Estimates for ideal, clean interfaces

According to ML-predicted r²SCAN+rVV10, P-6m2 NbN(10-10) on Cmcm DyCl3(010) (remark: this method failed a lab check: work of separation) has a work of separation per unit area of 0.3 J/m^2.
At the ML-predicted r²SCAN+rVV10 level, a P-6m2 NbN(10-11)/R-3m Sb(0001) junction shows a work of separation per unit area of 1.8 J/m^2.
According to ML-predicted r²SCAN+rVV10, a Pm-3m NdCd(100)/Fm-3m Cs2ZrCl6(111) junction (remark: this method failed a lab check: work of separation) has a work of separation per unit area of 0.5 J/m^2.
At the ML-predicted r²SCAN+rVV10 level, a P6_3/mmc Be(0001)/R-3m MgCN2(11-20) junction (remark: this method failed a lab check: work of separation) shows a work of separation per unit area of 0.6 J/m^2.
According to ML-predicted r²SCAN+rVV10, P63/mmc Be(10-10) on Fm-3m LaBi(100) has a work of separation per unit area of 1.4 J/m^2.
At the ML-predicted r²SCAN+rVV10 level, an I4/mmm TiAl3(112)/P6_3/mmc AlTi4N3(0001) junction shows a work of separation per unit area of 4.1 J/m^2.
According to ML-predicted r²SCAN+rVV10, a Fm-3m Ir(100)/C2/m TaAs2(10-1) junction has a work of separation per unit area of 3.6 J/m^2.
According to ML-predicted r²SCAN+rVV10, a Pm-3m SrMg(100)/Fm-3m MgO(100) junction (remark: this method failed a lab check: work of separation) has a work of separation per unit area of 0.6 J/m^2.
At the ML-predicted r²SCAN+rVV10 level, a Pm-3m FeNi3(100)/Pm-3m ScPd3(100) junction shows a work of separation per unit area of 3.9 J/m^2.
At the ML-predicted r²SCAN+rVV10 level, an I4/mmm Gd2BiO2(103)/I4/m Hf5Te4(110) junction shows a work of separation per unit area of 1.1 J/m^2.
At the ML-predicted r²SCAN+rVV10 level, Al(111)/Sr-terminated SrMoO3(001) (remark: this method has passed no lab check, and failed one on pairs that react) shows an interface separation energy of 1 J/m^2.
According to ML-predicted r²SCAN+rVV10, a P-6m2 MoP(0001)/P2_1/m MoTe2(001) junction has a work of separation per unit area of 2.2 J/m^2.